orthorhombic Sr5BaAg6 in Immm, #71
functional: ML-DFT-r2SCAN
spectral reflectance R(λ) at 650 nm: 33.5 %

HfZr2Sc3Ir3 in P-1
functional: ML-DFT-r2SCAN
spectral reflectance R(λ) at 650 nm: 51.6 %

tetragonal Y2Ni4ZnRh3 in P-4m2, #115
functional: ML-DFT-r2SCAN
spectral reflectance R(λ) at 650 nm: 62.0 %

monoclinic Be4Cd8AuSe3N4 in Pm, #6
functional: ML-r2SCAN+rVV10
spectral reflectance R(λ) at 650 nm: 29.2 %

tetragonal Ca2Ni4HfSi3 in P-4m2, #115
functional: ML-DFT-r2SCAN
spectral reflectance R(λ) at 650 nm: 51.1 %

hexagonal Ca4La2Al5CdAg in P-6m2, #187
functional: ML-DFT-r2SCAN
spectral reflectance R(λ) at 650 nm: 59.3 %

tetragonal ScYCd in P4/nmm, #129
functional: ML-r2SCAN+rVV10
spectral reflectance R(λ) at 650 nm: 52.9 %

Sr6IrAu in C2/m
functional: ML-r2SCAN+rVV10
spectral reflectance R(λ) at 650 nm: 58.5 %

hexagonal La4SiGeN2 in P-6m2, #187
functional: ML-DFT-r2SCAN
spectral reflectance R(λ) at 650 nm: 44.2 %

ErCoAl2 in Cmcm
functional: ML-DFT-r2SCAN
spectral reflectance R(λ) at 650 nm: 52.6 %

rhombohedral SrMg2Mn2Ag2 in R-3m, #166
functional: ML-DFT-r2SCAN
spectral reflectance R(λ) at 650 nm: 62.9 %

monoclinic Sc5Ir2 in C2/c, #15
functional: ML-DFT-r2SCAN
spectral reflectance R(λ) at 650 nm: 49.8 %

trigonal LaZrCuRu3Pt in P3m1, #156
functional: ML-DFT-r2SCAN
spectral reflectance R(λ) at 650 nm: 62.2 %

rhombohedral Bi8CP3Te4 in R-3m, #166
functional: ML-DFT-r2SCAN
spectral reflectance R(λ) at 650 nm: 67.3 %

orthorhombic Hf2Os5Ni in Pbam, #55
functional: ML-DFT-r2SCAN
spectral reflectance R(λ) at 650 nm: 59.7 %

orthorhombic CaGePtAl5 in Imm2, #44
functional: ML-DFT-r2SCAN
spectral reflectance R(λ) at 650 nm: 54.2 %

tetragonal Y2ZrAlN in P4/mmm, #123
functional: ML-DFT-r2SCAN
spectral reflectance R(λ) at 650 nm: 54.5 %

tetragonal Ca5MgSn4 in P4/mmm, #123
functional: ML-DFT-r2SCAN
spectral reflectance R(λ) at 650 nm: 67.2 %

orthorhombic Y3TiBi5 in Cmmm, #65
functional: ML-r2SCAN+rVV10
spectral reflectance R(λ) at 650 nm: 54.5 %

Ag2SiAl in C2/c
functional: ML-DFT-r2SCAN
spectral reflectance R(λ) at 650 nm: 66.6 %

orthorhombic Sr4In3Ge in Amm2, #38
functional: ML-DFT-r2SCAN
spectral reflectance R(λ) at 650 nm: 48.2 %

tetragonal ZrVMo4 in P4/mmm, #123
functional: ML-DFT-r2SCAN
spectral reflectance R(λ) at 650 nm: 61.9 %

monoclinic La6Ag2Sn in C2/m, #12
functional: ML-DFT-r2SCAN
spectral reflectance R(λ) at 650 nm: 63.1 %

Y3IrIn3Ge2 in P-62m
functional: ML-DFT-r2SCAN
spectral reflectance R(λ) at 650 nm: 49.1 %

monoclinic BaLa3Al16Co4 in Pm, #6
functional: ML-DFT-r2SCAN
spectral reflectance R(λ) at 650 nm: 55.5 %

triclinic TaV8GaI3 in P1, #1
functional: ML-DFT-r2SCAN
spectral reflectance R(λ) at 650 nm: 50.4 %

orthorhombic La8InBTe10 in Immm, #71
functional: ML-DFT-r2SCAN
spectral reflectance R(λ) at 650 nm: 23.4 %

cubic MgNi4Al in F-43m, #216
functional: ML-DFT-r2SCAN
spectral reflectance R(λ) at 650 nm: 68.1 %

ScMn2Si5 in I4/mmm
functional: ML-DFT-r2SCAN
spectral reflectance R(λ) at 650 nm: 53.1 %

TiIrGePt in Pmmm
functional: ML-DFT-r2SCAN
spectral reflectance R(λ) at 650 nm: 53.1 %

tetragonal BaPdAgSn2 in I-4m2, #119
functional: ML-DFT-r2SCAN
spectral reflectance R(λ) at 650 nm: 48.8 %

orthorhombic La6Ti3Al8V4Au3 in Amm2, #38
functional: ML-DFT-r2SCAN
spectral reflectance R(λ) at 650 nm: 56.5 %